Estimated by a model fitted to DFT

lanthanum monotelluride (100) (Fm-3m)/pentaniobium trisilicide (100) (I4/mcm) stack / surrogate r²SCAN+rVV10 / interfacial work of separation: 2 J/m2
Ba3SnO(111) (Pm-3m)/Y2BiO2(101) (I4/mmm) stack / surrogate r²SCAN+rVV10 / interfacial work of separation: 1.5 J/m2
P63/m Nb3S4(11-20) on I41/amd Sn(100) / surrogate r²SCAN+rVV10 / interfacial work of separation: 0.8 J/m2
Pnma TcP3(100) on C2/m MnPS3(001) / surrogate r²SCAN+rVV10 / interfacial work of separation: 0.3 J/m2
Ba(110) on B-ended ScB2(11−21) (aluminium diboride structure) / surrogate r²SCAN+rVV10 (remark: this method has passed no lab check, and failed one on pairs that react) / interfacial work of separation: 2.3 J/m2
Y3Ge4(001) (Cmcm)/titanium diselenide (0001) (P-3m1) stack / surrogate r²SCAN+rVV10 / interfacial work of separation: 1.2 J/m2
niobium digermanide (10-10) (P6222)/indium(001) (I4/mmm) stack / surrogate r²SCAN+rVV10 / interfacial work of separation: 1.8 J/m2
RbTbS2(10-14) (R-3m)/beryllium selenide (110) (F-43m) stack / surrogate r²SCAN+rVV10 / interfacial work of separation: 0.4 J/m2